Predictions of a model fitted to DFT for materials that may not exist (not first-principles results).

formula  symmetry  case  method  remark  (0/+) level relative to the valence band maximum [eV]
Ba2ZnGe2O7  P-421m  Li incorporated on the Zn sublattice  ML-hybrid DFT (HSE06)  further charges may be stable  0.56
BiB3O6 (BIBO)  P21/c  Ir incorporated on the Bi sublattice  ML-hybrid DFT (HSE06)  further charges may be stable  0.66
AgZnPS4  Pna21  Cr incorporated on the S sublattice  ML-hybrid DFT (HSE06)  further charges may be stable  1.05
Zn2AlPN4  I-4  N self-interstitial  ML-hybrid DFT (HSE06)  further charges may be stable  1.93
AgCuHgGeS4  I-4  F incorporated on the S sublattice  ML-DD-RSH-CAM  further charges may be stable  1.40
sodium zirconium telluride (Na2ZrTe3)  C2/m  Mg incorporated on the Na sublattice  ML-r2SCAN with HSE06 band edges  further charges may be stable  1.13
cesium sodium telluride (CsNaTe)  P4/nmm  Ca incorporated on the Cs sublattice  ML-hybrid DFT (HSE06)  further charges may be stable  2.85
GaVSe3  P21/m  interstitial H  ML-r2SCAN+rVV10 with HSE06 band edges  further charges may be stable  0.75
AgSbF6  P-31c  Sb vacancy  ML-hybrid DFT (HSE06)  further charges may be stable  0.41
BaSi2O2N2  Pbcn  P incorporated on the Si sublattice  ML-r2SCAN with HSE06 band edges  further charges may be stable  4.36
Se5Si11  P1  vacancy on the Si sublattice  ML-DD-RSH-CAM  further charges may be stable  0.12
zinc gallium oxide (ZnGa10O16)  R3m  Ag incorporated on the Zn sublattice  ML-hybrid DFT (HSE06)  further charges may be stable  0.87
Li4CrNbTe2O12  P1  vacancy on the O sublattice  ML-hybrid DFT (HSE06)  further charges may be stable  1.58
Mg4As6N12S  I-43m  S self-interstitial  ML-r2SCAN with HSE06 band edges  further charges may be stable  0.94
Zn2Ge2As3P  C2  Mo incorporated on the Zn sublattice  ML-hybrid DFT (HSE06)  further charges may be stable  0.53
Ba2CaB2S2O4  P3221  Ca on Ba's site  ML-r2SCAN with HSE06 band edges  further charges may be stable  0.49